All results below come from a machine-learned surrogate that estimates what the named method would give; none is a calculation or measurement. Some random noise has been added.

Within the surrogate HSE06 approximation, the neutral-pair binding energy for a single Ru atom replacing Ge and substitutional Y on the Ge site side by side in Ge takes the value 1.9 eV.
When Na at an interstitial site and the Mg-on-Ge substitution on neighbouring sites in Ge is treated with surrogate HSE06, the neutral binding energy (referenced to the two isolated neutral defects, positive if pairing is favoured) is 1.2 eV.
If you need the vacancy-dopant cluster binding energy (amount by which the neutral cluster lies below all its isolated neutral parts) for a cluster of three In and one As substituted next to a vacancy in Si (Fd-3m), surrogate HSE06 gives 6.39 eV.
Evaluating the neutral-state binding energy for the 1NN complex of the La-on-Ge substitution with Au on the Si sublattice in SiGe (F-43m) with surrogate HSE06 gives 1.5 eV.
Q: What is the surrogate HSE06 pair binding energy (energy of the isolated neutral defects minus that of the neutral pair) for SiGe, ordered as zinc blende (the real alloy is random) with vanadium on the Si sublattice sitting right next to Al at an interstitial site? A: 1.9 eV.
The surrogate HSE06 functional places the overall cluster binding energy (all species neutral, positive when more stable than the fully separated parts) for a vacant site bordered by one Be and two S in substitutional positions in silicon at about 7.15 eV.
Within surrogate HSE06, the binding energy of the added interstitial for the defect in Si (Fd-3m) made by adding the Ni interstitial to a dopant-vacancy complex of composition N2V (remark: all defects neutral) comes to 1.86 eV.
System: a pair of adjacent defects in SiGe, ordered as zinc blende (the real alloy is random) comprising N at a site normally held by Si and a single O interstitial; functional: surrogate HSE06; defect binding energy (pair and separate parts all uncharged, positive means bound): about 1.14 eV.
Applied to a single F interstitial trapped by a single As3V defect in silicon (remark: all defects neutral), surrogate HSE06 gives the interstitial trapping energy as 2.96 eV.
Using surrogate HSE06, we find that the neutral complex binding energy for As on a host lattice site as a nearest neighbour of an interstitial W atom in Si (Fd-3m) is 0.3 eV.
Using surrogate HSE06, we find that the association energy (energy released on pairing, with all species neutral) for the nearest-neighbour configuration of H at a site normally held by Ge and an extra Ni atom between lattice sites in SiGe is 3.6 eV.
